{"compound": "Zn0.1875Mg0.8125S/In0.3125Al0.6875As0.5P0.5 heterostructure on a (001) In0.375Al0.625As substrate", "method": "ML-HSE06+SOC", "remark": "this method failed a lab check", "electron barrier from the first layer into the second [eV]": -0.26}
{"compound": "Cu2SiS3", "space_group": "No. 9", "system": "Ni-for-Cu substitution (Ni_Cu)", "method": "ML-r²SCAN with HSE06 band edges", "remark": "further charges may be stable", "transition level above valence band (+1/0) [eV]": 0.59}
{"compound": "Ba4SnGe3C4", "space_group": "P-4m2", "system": "Ba and Ge on each other's sites, charge: 0", "method": "ML-DFT-r2SCAN", "energy to exchange two nearby atoms [eV]": 3.60}
{"compound": "Al10Ge2O19", "space_group": "No. 6", "method": "ML-DFT-r2SCAN", "hole mass [m_e]": 8.3}
{"compound": "La4InO3", "space_group": "P63/mmc", "method": "ML-r²SCAN+U", "estimated band gap [eV]": 0.00}
{"compound": "amorphous In6Te50S44", "method": "ML-r²SCAN with HSE06's shift", "remark": "a learned potential made the glass; this method failed a lab check", "estimated Tauc gap [eV]": 0.67}
{"compound": "amorphous Al–P–Ga–B–O (15.9 at.% Al, 7.7 at.% P, 7 at.% Ga, 6.3 at.% B and 63.1 at.% O)", "method": "ML-r²SCAN+rVV10", "remark": "a learned potential made the glass", "formation energy [eV/atom]": -2.69}
{"compound": "RhZrTe4", "space_group": "No. 13", "method": "ML-r²SCAN+rVV10", "estimated band gap [eV]": 0.00}
{"compound": "RaFe2(P2O7)2", "space_group": "No. 2", "system": "(100) surface plane, from the bulk band edges", "method": "ML-r²SCAN+U", "ionization potential [eV]": 8.46}
{"compound": "FeAl4", "space_group": "No. 139", "system": "(100) surface plane", "method": "ML-r²SCAN+rVV10", "work function [eV]": 4.19}
{"compound": "amorphous ZrO2–Mo3Os interface, with 4.5 O/nm² at the interface", "method": "ML-DFT-r2SCAN", "remark": "a learned potential made the glass", "unrelaxed work of separation [J/m²]": 3.26}
{"compound": "La4SbO4Cl", "space_group": "Cmmm", "method": "ML-DFT-r2SCAN", "electron effective mass [m_e]": 1.50}
{"compound": "cubic BaSnO3(110) with a cubic Li2AgSb(110) overlayer", "method": "ML-r²SCAN+rVV10 with HSE06 band edges", "valence offset (film less substrate) [eV]": 3.54}
{"compound": "amorphous BO (atomic ratio B:O = 67:33, 2.521 g/cm3)", "method": "ML-r²SCAN+rVV10", "remark": "a learned potential made the glass", "Young's modulus [GPa]": 275}
{"compound": "Mg3Zn6B4O15", "space_group": "Pmn21", "method": "ML-r²SCAN+rVV10", "electron effective mass [m_e]": 0.45}
{"compound": "K2Zr15TiCdO34", "space_group": "No. 1", "method": "ML-DFT-HSE06", "estimated band gap [eV]": 4.84}
{"compound": "Pt2Hf(SO3)4", "space_group": "No. 14", "method": "ML-DFT-r2SCAN", "bulk modulus [GPa]": 31.9}
{"compound": "Ca5Ge3", "space_group": "No. 193", "system": "(10-12) surface plane", "method": "ML-r²SCAN+rVV10", "work function [eV]": 3.12}
{"compound": "Cs2KScSb2", "space_group": "Ibam", "system": "neutral Cs vacancy, Cs-rich", "method": "ML-DFT-r2SCAN", "formation energy [eV]": 1.91}
{"compound": "trigonal CaZn2As2(10-11) grown on cubic ZnSe(110)", "method": "ML-r²SCAN+rVV10", "remark": "this method failed a lab check", "work of separation [J/m²]": 0.44}
{"compound": "amorphous Ba44Hf33Zn23 oxide", "method": "ML-DFT-r2SCAN", "remark": "a learned potential made the glass", "static dielectric constant": 15.2}
{"compound": "Ru", "space_group": "No. 194", "system": "dilute solid solution of terbium", "method": "ML-DFT-r2SCAN", "heat of solution from its element [eV]": 1.62}
{"compound": "Pr10Ga2CuSi8N23", "space_group": "No. 187", "method": "ML-DFT-r2SCAN", "remark": "without LO-TO splitting", "highest zone-center phonon [cm-1]": 988}
{"compound": "Cu2ScO2(BO3)", "space_group": "No. 14", "method": "ML-DFT-HSE06", "estimated band gap [eV]": 3.58}
{"compound": "hexagonal TaB2(10-11)/tetragonal KInTe2(100)", "method": "ML-r²SCAN+rVV10 with HSE06 band edges", "remark": "this method failed a lab check", "electron barrier [eV]": 0.12}
{"compound": "Zn4Ga3Al5O16", "space_group": "No. 3", "system": "interstitial Cu (Cu_i)", "method": "an ML model of the study of a defect (r²SCAN, against HSE06's band edges)", "remark": "further charges may be stable", "defect's formation energy in mid-gap, under the growth that favours it [eV]": 3.28}
{"compound": "ML MoSe2 supported on Pd(100)", "method": "ML-r²SCAN+rVV10", "unrelaxed work of separation [J/m²]": 1.46}
{"compound": "ZnO(10-10)–Ta3B4 interface", "method": "ML-DFT-r2SCAN", "interface energy [J/m²]": 1.22}
{"compound": "La2Mn2O7", "space_group": "Fd-3m", "system": "La migration by the interstitial mechanism, charge: 3, path: the easiest", "method": "ML-HSE06 on a learned potential's paths", "migration barrier [eV]": 2.53}
{"compound": "amorphous FeW (atomic ratio Fe:W = 78:22)", "method": "ML-DFT-r2SCAN", "remark": "a learned potential made the glass", "density [g/cm³]": 10.96}
{"compound": "SmS2", "space_group": "No. 12", "method": "ML-DFT-r2SCAN", "hole mass [m_e]": 0.82}
{"compound": "LiTlZrBr6", "space_group": "Pmmn", "method": "ML-r²SCAN+rVV10", "estimated band gap [eV]": 2.69}